{"formula": "Tc3Fe13 (101)", "sg": "Amm2", "xc": "ML-r²SCAN", "surface energy σ [J/m^2]": 2.71}
{"formula": "CrNbSe4 (011)", "sg": "P2/m", "xc": "ML-r²SCAN", "surface energy σ [J/m^2]": 0.21}